{"compound": "La₂Cu₄AgP₃", "space_group": "P-4m2", "method": "ML-DFT (r2SCAN)", "bandwidth of hyperbolic dispersion [eV]": 0.00}
{"compound": "TaMo₇Pt₂W₃", "space_group": "R-3m", "method": "ML-DFT (r2SCAN)", "bandwidth of hyperbolic dispersion [eV]": 0.00}
{"compound": "SrNiSi", "space_group": "P2₁/c", "method": "ML-DFT (r2SCAN)", "bandwidth of hyperbolic dispersion [eV]": 0.00}
{"compound": "V2PBi", "space_group": "R-3m", "method": "ML-DFT (r2SCAN)", "bandwidth of hyperbolic dispersion [eV]": 0.00}
{"compound": "Cu₂Pd₆Al", "space_group": "Fmmm", "method": "ML-DFT (r2SCAN)", "bandwidth of hyperbolic dispersion [eV]": 0.00}
{"compound": "La₂RhIrCu₄", "space_group": "Amm2", "method": "ML-DFT (r2SCAN)", "bandwidth of hyperbolic dispersion [eV]": 0.00}
{"compound": "Ca₃Mg₂Ir₇", "space_group": "R-3m", "method": "ML-DFT (r2SCAN)", "bandwidth of hyperbolic dispersion [eV]": 0.00}
{"compound": "Fe₃Pd₂Pt₁₀", "space_group": "P-6", "method": "ML-DFT (r2SCAN)", "bandwidth of hyperbolic dispersion [eV]": 0.00}
{"compound": "Nb₆MoAu", "space_group": "P-4m2", "method": "ML-DFT (r2SCAN)", "bandwidth of hyperbolic dispersion [eV]": 0.00}
{"compound": "BaMgGa₃Ni₂", "space_group": "I-4m2", "method": "ML-DFT (r2SCAN)", "bandwidth of hyperbolic dispersion [eV]": 0.00}
{"compound": "Sr₂Ru₅Si", "space_group": "Cmcm", "method": "ML-DFT (r2SCAN)", "bandwidth of hyperbolic dispersion [eV]": 0.00}
{"compound": "Nb₄BN₂", "space_group": "Cmcm", "method": "ML-DFT (r2SCAN)", "bandwidth of hyperbolic dispersion [eV]": 0.00}